Surrogate-model predictions

- YCuS2(001) deposited on erbium oxyselenide (0001): estimated r2SCAN+rVV10 interfacial work of separation 0.57 J/m²
- P63/mcm Zr5Al3C(10-10) on Fm-3m CaSe(100): estimated r2SCAN+rVV10 (remark: this method failed a lab check: work of separation) interfacial work of separation 0.85 J/m²
- AuZn(100) deposited on pentatitanium trisilicide (10-10): estimated r2SCAN+rVV10 interfacial work of separation 3.52 J/m²
- arsenic telluride (001) deposited on yttrium tantalate (001): estimated r2SCAN+rVV10 interfacial work of separation 0.35 J/m²
- P63/m Nb3S4(10-10) on Pm-3m ThTe(110): estimated r2SCAN+rVV10 interfacial work of separation 1.64 J/m²
- R-3m Ba3V2O8(0001) on F-43m AlAs(110): estimated r2SCAN+rVV10 interfacial work of separation 0.39 J/m²
- scandium monosulfide (100) deposited on zinc diarsenide (100): estimated r2SCAN+rVV10 (remark: this method failed a lab check: work of separation) interfacial work of separation 0.46 J/m²
- strontium(001) on tantalum hemicarbide (01−11): estimated r2SCAN+rVV10 (remark: this method has passed no lab check, and failed one on pairs that react) interfacial work of separation 1.64 J/m²
- iron diarsenide (101) deposited on InGaO3(11-20): estimated r2SCAN+rVV10 interfacial work of separation 1.42 J/m²
- P-3m1 Ta2C(0001) on Fm-3m K2Pt(111): estimated r2SCAN+rVV10 (remark: this method failed a lab check: work of separation) interfacial work of separation 2.08 J/m²
- titanium aluminide (101) on Ru-terminated ruthenium monosilicide (111): estimated r2SCAN+rVV10 (remark: this method has passed no lab check, and failed one on pairs that react) interfacial work of separation 4.04 J/m²
- Zr2InN(0001) deposited on bismuth selenide (0001): estimated r2SCAN+rVV10 (remark: this method failed a lab check: work of separation) interfacial work of separation 2.65 J/m²
- gadolinium antimonide (100) deposited on TiGa3(001): estimated r2SCAN+rVV10 interfacial work of separation 1.78 J/m²
- BaMoO3(111) deposited on rhombohedral alumina(0001): estimated r2SCAN+rVV10 (remark: this method failed a lab check: work of separation) interfacial work of separation 2.68 J/m²
- Fm-3m TaN(100) on P63/mmc Ho(0001): estimated r2SCAN+rVV10 interfacial work of separation 2.91 J/m²
- cobalt(0001) on molybdenum dioxide (010): estimated r2SCAN+rVV10 (remark: this method has passed no lab check, and failed one on pairs that react) interfacial work of separation 2 J/m²
- indium fluoride (10-11) deposited on Ba2ZrS4(001): estimated r2SCAN+rVV10 interfacial work of separation 1.33 J/m²
- vanadium dihydride (110) deposited on AgScSe2(10-10): estimated r2SCAN+rVV10 (remark: this method failed a lab check: work of separation) interfacial work of separation 1.23 J/m²
- titanium disilicide (010) (Fddd) deposited on aluminum fluoride (11-20): estimated r2SCAN+rVV10 (remark: this method failed a lab check: work of separation) interfacial work of separation 0.66 J/m²
- zinc selenide (111)A deposited on hexagonal zinc sulfide (0001)A: estimated r2SCAN+rVV10 interfacial work of separation 1.18 J/m²
- F-43m CdTe(110) on F-43m YNiSb(100): estimated r2SCAN+rVV10 interfacial work of separation 1.11 J/m²
- Ru5Si3(100) deposited on molybdenum(100): estimated r2SCAN+rVV10 interfacial work of separation 5.48 J/m²
- zirconium(0001) deposited on trinickel silicide (111): estimated r2SCAN+rVV10 interfacial work of separation 4.48 J/m²
- Cu3Au(111) on pentatungsten trisilicide (101): estimated r2SCAN+rVV10 (remark: this method has passed no lab check, and failed one on pairs that react) interfacial work of separation 3.39 J/m²
- tungsten carbide (10-10) deposited on TiW(100) [bcc (100)]: estimated r2SCAN+rVV10 interfacial work of separation 5.33 J/m²
- Pm-3m HoTl(100) on P63/mmc La(0001): estimated r2SCAN+rVV10 interfacial work of separation 2.2 J/m²
- palladium sulfide (110) deposited on cubic gallium nitride (110): estimated r2SCAN+rVV10 interfacial work of separation 0.99 J/m²
- NdCd(111) deposited on HoHg(111): estimated r2SCAN+rVV10 interfacial work of separation 2.77 J/m²
- palladium(111) on calcium tungstate (001): estimated r2SCAN+rVV10 (remark: this method failed a lab check: a work of adhesion's change between two substrates) interfacial work of separation 0.7 J/m²
- mercuric fluoride (111) deposited on copper(I) chloride (111)A: estimated r2SCAN+rVV10 interfacial work of separation 0.8 J/m²
- Co2MnAl(100) deposited on vanadium nitride (100): estimated r2SCAN+rVV10 interfacial work of separation 4.41 J/m²
- hafnium dodecaboride (100) deposited on barium hexafluorotitanate (10-10): estimated r2SCAN+rVV10 (remark: this method failed a lab check: work of separation) interfacial work of separation 0.81 J/m²